Values estimated by a neural network for possibly hypothetical materials (not first-principles results):

[ML-r²SCAN] PtGa2/InGaP2(110) Schottky contact: γ_int = 0.78 J/m2
[ML-r²SCAN] triclinic Cs4HfO4(10-1) surface (space group P-1): surface energy = 0.22 J/m2
[ML-r²SCAN] hexagonal SrSn5 (space group P6/mmm), Sn–Sr exchange defect, charge: 0: close anti-site pair energy = 1.18 eV
[ML-r²SCAN] monoclinic K2Ca2IrO6 (space group C2/m): B0 = 68 GPa
[ML-HSE] monoclinic C7H7AgO3S(100) surface (space group P2_1/c), from the bulk band edges: valence band maximum below the vacuum level = 5.80 eV
[ML-r2SCAN+rVV10] a-Ta17.9Si7.3Hf2.7Ti2.4O69.7 (remark: a learned potential made the glass): material density = 6.15 g cm⁻³
[ML-r²SCAN] Th2Mg3Ag12Sn3 (space group Pm), (110) surface: surface energy = 0.95 J/m2
[ML-r2SCAN+rVV10] a-P14.3In14Sn5O66.7 (remark: a learned potential made the glass): material density = 4.86 g cm⁻³